Surrogate-model predictions

compound & space group & system & functional & remark & result \\
\hline
4H-silicon carbide & No. 186 & arsenic interstitial migration, 1+ charge state & ML-estimated r²SCAN & - & migration barrier 2.35 eV \\
diamond cubic silicon & - & pair made of a substitutional vanadium atom and the potassium interstitial & surrogate HSE06 & shallow levels aren't counted & transition level above valence band (+1/0) 0.58 eV \\
monoclinic hafnium oxide & - & (C_O–P_Hf) defect complex & estimated HSE06 & - & binding energy (positive if they attract) (between neutral defects) 3.72 eV \\
α-alumina & - & (Zn_Al–Cl_i) defect complex & ML-estimated HSE06 & - & binding energy (positive if they attract) (between neutral defects) 3.15 eV \\